Ti₃SnO₈ (C222), neutral vacant O site (VO), O-rich growth conditions
functional: ML-HSE06 hybrid DFT
E_form: 3.94 eV

Zr3Ti2CuN2 (Cmcm), neutral Ti vacancy, Ti-rich
functional: ML-r2SCAN meta-GGA
E_form: 3.32 eV